A fitted model's guesses for materials that may not exist (not simulated directly):

Task: estimate the ML-r2SCAN+rVV10 result for Cu(111) on ZnWO4(010) (wolframite structure) (remark: this method failed a lab check).
Answer: ideal work of separation 0.8 J/m^2

Task: estimate the ML-r2SCAN+rVV10 result for Nb(110) on GeO2(101) (rutile structure) (remark: this method failed a lab check).
Answer: ideal work of separation 4.0 J/m^2